# Machine-learning estimates for real and hypothetical materials

At the ML-r2SCAN+rVV10 level, monolayer HfSe2 on RhTe2 shows an unrelaxed work of adhesion of 0.28 J/m^2.
According to ML-r2SCAN+rVV10, In (101)/ML HfSe2 has an unrelaxed work of adhesion of 0.48 J/m^2.